Machine-learning estimates, not calculations

ML-predicted r²SCAN+rVV10 predicts that B<sub>27</sub>-TiB(101)/cubic zinc sulfide (100) (remark: this method failed a lab check: work of separation) has a work of separation (WoS) of 2.88 J/m^2. ML-predicted r²SCAN+rVV10 gives I4/mcm W5Si3(110) on P4/mcc NbTe4(110) a work of separation (WoS) of 2.01 J/m^2. ML-predicted r²SCAN+rVV10 predicts that hexagonal Nb<sub>5</sub>N<sub>6</sub>(10-10)/tetragonal barium peroxide (001) (remark: this method failed a lab check: work of separation) has a work of separation (WoS) of 3.72 J/m^2. ML-predicted r²SCAN+rVV10 predicts that fluorite-type nickel disilicide (110)/hexagonal SrPd<sub>5</sub>(0001) has a work of separation (WoS) of 3.63 J/m^2. ML-predicted r²SCAN+rVV10 predicts that I4/mcm Nb5Si3(110) on Fm-3m RbI(100) (remark: this method failed a lab check: work of separation) has a work of separation (WoS) of 0.7 J/m^2. ML-predicted r²SCAN+rVV10 predicts that cubic silicon(100)/tetragonal actinium oxychloride (001) has a work of separation (WoS) of 0.49 J/m^2. ML-predicted r²SCAN+rVV10 gives orthorhombic nickel germanide (101)/CrB-type nickel monoboride (111) a work of separation (WoS) of 2.99 J/m^2. ML-predicted r²SCAN+rVV10 predicts that cubic magnesium stannide (110)/cubic Li<sub>2</sub>AgSb(100) has a work of separation (WoS) of 1.04 J/m^2. ML-predicted r²SCAN+rVV10 gives β-BaCu<sub>4</sub>S<sub>3</sub>(010)/tetragonal CsAuCl<sub>3</sub>(112) a work of separation (WoS) of 0.6 J/m^2. ML-predicted r²SCAN+rVV10 predicts that hexagonal hafnium diboride (10-11)/tetragonal Zr<sub>2</sub>Ni(110) has a work of separation (WoS) of 4.1 J/m^2. ML-predicted r²SCAN+rVV10 predicts that Fm-3m Al(100) on Pnma NiSi(001) has a work of separation (WoS) of 2.47 J/m^2. ML-predicted r²SCAN+rVV10 predicts that bcc vanadium(100)/rhombohedral Ge<sub>4</sub>As<sub>2</sub>Te<sub>7</sub>(0001) (remark: this method failed a lab check: work of separation) has a work of separation (WoS) of 2.51 J/m^2. ML-predicted r²SCAN+rVV10 predicts that hexagonal lanthanum(0001)/cubic YNiBi(100) (remark: this method failed a lab check: work of separation) has a work of separation (WoS) of 1.94 J/m^2. ML-predicted r²SCAN+rVV10 predicts that α-Pt<sub>2</sub>Si(101)/rhombohedral NaInSe<sub>2</sub>(11-20) (remark: this method failed a lab check: work of separation) has a work of separation (WoS) of 1.25 J/m^2. ML-predicted r²SCAN+rVV10 predicts that tetragonal Rb<sub>2</sub>HgO<sub>2</sub>(001)/tetragonal AlInAs<sub>2</sub>(001) [zincblende (100)] has a work of separation (WoS) of 0.62 J/m^2. ML-predicted r²SCAN+rVV10 gives tetragonal niobium phosphide (103)/CsCl-type PrHg(110) a work of separation (WoS) of 2.14 J/m^2. ML-predicted r²SCAN+rVV10 gives R32 Ni3Se2(10-11) on P21/c Co2Al9(001) a work of separation (WoS) of 1.99 J/m^2. ML-predicted r²SCAN+rVV10 gives Fm-3m TaC(100) on Fm-3m Cu(111) a work of separation (WoS) of 2.4 J/m^2. ML-predicted r²SCAN+rVV10 predicts that cubic NiMnSb(110)/rhombohedral trinickel diselenide (10-11) has a work of separation (WoS) of 1.5 J/m^2. ML-predicted r²SCAN+rVV10 predicts that orthorhombic lead bromide (101)/enargite Cu<sub>3</sub>AsS<sub>4</sub>(110) has a work of separation (WoS) of 0.29 J/m^2. ML-predicted r²SCAN+rVV10 gives P4/mbm Mo3B2(100) on Fm-3m AgCl(100) (remark: this method failed a lab check: work of separation) a work of separation (WoS) of 2.43 J/m^2. ML-predicted r²SCAN+rVV10 gives cubic copper tantalum sulfide (100)/tetragonal AlInP<sub>2</sub>(001) [zincblende (100)] a work of separation (WoS) of 1.22 J/m^2. ML-predicted r²SCAN+rVV10 predicts that tetragonal cadmium germanium arsenide (101)/tetragonal Cu<sub>2</sub>CdSiTe<sub>4</sub>(001) has a work of separation (WoS) of 0.52 J/m^2. ML-predicted r²SCAN+rVV10 predicts that orthorhombic Nb<sub>3</sub>B<sub>4</sub>(001)/pyrochlore bismuth ruthenate (100) has a work of separation (WoS) of 4.2 J/m^2.